# Estimates from a network trained on simulations for known or invented materials (not simulated directly)

When amorphous Sn29P27Mo24Ge20 oxide is calculated with ML-r²SCAN+rVV10 (remark: a learned potential made the glass), the per-atom formation energy is -2.1 eV atom⁻¹.

We ran ML-r²SCAN+rVV10 on the interchange of one As atom and one Ga atom in GaAs (gallium arsenide) [F4̄3m, No. 216] (charge: 0) and found that its site-exchange energy for two neighboring atoms is 2.8 eV.

When amorphous Si₂₁Mg₁₇.₃Ti₂.₉O₄₅.₈N₁₂.₉ is calculated with ML-hybrid DFT (HSE06) (remark: a learned potential made the glass), the estimated bandgap with tail states is 3.7 eV.

We ran ML-r²SCAN+rVV10 with HSE06 band edges on the Bi₂Se₃O₁₀(100)/Bi₂Te₃(0001) interface and found that its hole barrier from Bi₂Se₃O₁₀ into Bi₂Te₃ is -3.4 eV.

We ran ML-DFT (r2SCAN) on the amorphous SiO₂/HfO₂ interface modified by a layer of tin oxide (remark: a learned potential made the glass; this method failed a lab check; the HfO2 is largely crystalline) and found that its ΔVt is -0.02 V.

We ran ML-DFT (r2SCAN) on Ag₅AuF₄ (silver gold fluoride) [Cm, No. 8] and found that its electron effective mass m* is 0.7 m_0.

We ran ML-r²SCAN with HSE06 band edges on the point defect Ag_Hg in Ag₂HgGeS₄ [I4̄, No. 82] (under the most favorable growth conditions for the defect) (remark: further charges may be stable) and found that its midgap formation energy is 0.2 eV.

When the (101) surface of W2PtAl2 [I4/mmm] is calculated with ML-DFT (r2SCAN), the WF is 4.5 eV.

When Ca₉As₅F₃ [P1, No. 1] is calculated with ML-DD-RSH-CAM with spin-orbit coupling, the estimated electronic band gap is 2.2 eV.

We ran ML-r²SCAN+U on GaVF4 [C2/c] and found that its electron effective mass m* is 13 m_0.

When Li₂Si(OH)₆ [P2₁/c, No. 14] is calculated with ML-DFT (r2SCAN), the estimated electronic band gap is 6.1 eV.

When NiSi₃(PO₄)₄ [Pm, No. 6] is calculated with ML-r²SCAN+U, the electron effective mass m* is 19 m_0.

When Sr₂Cu₃O₅ (strontium copper oxide) [Cmmm, No. 65] is calculated with ML-r²SCAN and HSE06, the ε(0) is 11.

We ran ML-r²SCAN+D3 on amorphous germanium-silicon-selenium (10 at.% Ge, 18 at.% Si and 72 at.% Se) (remark: a learned potential made the glass) and found that its estimated electronic band gap ignoring tail states is 2.0 eV.

We ran ML-hybrid DFT (HSE06) on CsGdS2 [R-3m] and found that its electronic dielectric constant is 4.5.

When the Sc-Pd-Al compound Sc₂PdAl [P4₁2₁2, No. 92] is calculated with ML-DFT (r2SCAN), the compression modulus is 95 GPa.

When MgSiV4S12 [P1] is calculated with ML-r²SCAN+U, the electron effective mass m* is 7 m_0.

We ran ML-r²SCAN+rVV10 on a film of HoTl(110) on 6H SiC(0001)B (remark: this method failed a lab check) and found that its work of interfacial separation is 3.4 J/m^2.

We ran ML-r²SCAN with HSE06 band edges on the point defect Si_Al in YAl₇N₈ (yttrium aluminum nitride) [Cm, No. 8] (under the most favorable growth conditions for the defect) (remark: further charges may be stable) and found that its midgap formation energy is -0.5 eV.

We ran ML-r²SCAN and r²SCAN+rVV10 on K₂CdGeS₄ [C2, No. 5] and found that its electronic dielectric constant is 4.1.

We ran an ML model of the study of a defect (r²SCAN, against HSE06's band edges) on the point defect Se_S in hexagonal beta-copper(I) thiocyanate (remark: further charges may be stable) and found that its E_f(defect) at EF = (EV + EC)/2 for the most favorable chemical potentials is 0.2 eV.

We ran ML-DFT (r2SCAN) on a (100)-oriented surface of BrF₅ (bromine pentafluoride) [Cmc2₁, No. 36] and found that its surface formation energy is 0.0 J/m^2.

When the neutral point defect Vac_V in V-Ni-Ir compound V₂Ni₃Ir₄ [C2/m, No. 12] (V-rich growth conditions) is calculated with ML-DFT (r2SCAN), the E_f is 3.3 eV.

When crystalline Nb₃Ru in contact with a-SiO₂ is calculated with ML-DFT (r2SCAN) (remark: a learned potential made the glass), the ideal work of separation with unrelaxed surfaces is 2.2 J/m^2.